Machine-learning estimates, not calculations

With ML-HSE06, we obtain for the first-neighbour pair formed by the C-on-Hf substitution and an extra Li atom between lattice sites in monoclinic HfO2 a complex binding energy for total charge +3 of 0.8 eV.
Calculations on a nearest-neighbor pair of an oxygen atom occupying a lanthanum site and potassium in place of one lanthanum atom in hexagonal La2O3 with ML-HSE06 (remark: shallow levels aren't counted) yield a transition level above valence band (+1/-1) of 1.25 eV.